Approximate values from a learned model for real and hypothetical materials (not first-principles results)

| formula | theory | remark | predicted band gap excluding tail states [eV] |
|---|---|---|---|
| amorphous germanium-silicon-antimony-sulfur (15 at.% Ge, 4 at.% Si, 13 at.% Sb and 68 at.% S) | ML-r2SCAN+D3 | a learned potential made the glass | 2.12 |